Throughout this document, values are a machine-learned model's estimates of what the named functional would produce, not calculations or measurements. Some random noise has been added.

The value we adopt for the ML-HSE06 association energy (energy released on pairing, with all species neutral) of the Mo vacancy and a single Pd atom replacing Mo on neighbouring sites in monolayer MoSe2 is about 1.3 eV.
The ML-HSE06 data give the association energy (energy released on pairing, with all species neutral) for a complex of Ba on the Ga sublattice and the C_P substitutional defect at nearest-neighbour separation in GaP as 0.6 eV.
Note that the ML-HSE06 defect-pair binding energy for a pair of adjacent defects in GaP comprising one vanadium atom in an interstitial position and B on the Ga sublattice (remark: all defects neutral) is 0.6 eV.
The ML-HSE06 functional places the defect binding energy (pair and separate parts all uncharged, positive means bound) for Al2O3 (C2/m) with the Ge_Al substitutional defect sitting right next to substitutional Si on the O site at about 3.23 eV.
ML-HSE06 predicts the pair binding energy for one Sc atom in place of a host Zr atom as a nearest neighbour of a single S interstitial in Hf0.5Zr0.5O2 in hafnia's polar orthorhombic form, with Hf and Zr in alternate (001) planes (remark: all defects neutral) to be about 1.61 eV.
As for a complex of Se occupying one O site and substitutional Ti on the Al site at nearest-neighbour separation in Al2O3 (R-3c) (remark: all defects neutral), the defect-defect binding energy with ML-HSE06 comes out at -0.11 eV.
The ML-HSE06 data give the neutral complex binding energy for interstitial N next to substitutional Na on the Ti site in anatase TiO2 as 1.6 eV.
Using ML-HSE06, we find that the neutral-pair binding energy (positive when the pair is more stable than its separate neutral parts) for the nearest-neighbour pair of a single Pt interstitial and a single O atom replacing As in InGaAs2 is 1.5 eV.
As for a complex of one Y atom in place of a host Si atom and an extra Ti atom between lattice sites at nearest-neighbour separation in zircon, ZrSiO4, the neutral complex binding energy with ML-HSE06 comes out at 6.9 eV.
ML-HSE06 puts the binding energy (cost of moving the two defects far apart, all species neutral) for Te at a site normally held by C adjacent to the Cl_C substitutional defect in 3C-SiC at -0.4 eV.
Checked the ML-HSE06 defect-defect binding energy for the nearest-neighbour configuration of the S-on-O substitution and the Ta-on-Hf substitution in monoclinic HfO2 (remark: all defects neutral) and got -0.30 eV.
Method: ML-HSE06; property: binding energy (neutral pair relative to its separate neutral parts, positive if bound); structure: Si substituting for O as a nearest neighbour of a single Ru interstitial in Cu2O (Pn-3m); value: 2.9 eV.
According to ML-HSE06, the defect-pair binding energy for substitutional Hf on the Ca site next to an interstitial Cl atom in CaF2 (remark: all defects neutral) equals about 7.8 eV.
For the binding energy of a pair of adjacent defects in GeO2 (P42/mnm) comprising one La atom in place of a host Ge atom and Se occupying one O site (remark: all defects neutral), ML-HSE06 yields 0.4 eV.
Turning to a pair of adjacent defects in monolayer WS2 comprising a single Sc adatom and an adsorbed Mn atom, the ML-HSE06 pair binding strength (energy by which the neutral pair lies below its separate neutral constituents) amounts to about 2.7 eV.
In ML-HSE06, the pair binding energy (energy of the isolated neutral defects minus that of the neutral pair) associated with an extra Sc atom between lattice sites immediately neighbouring H occupying one Se site in bulk 2H-WSe2 is about 1.7 eV.
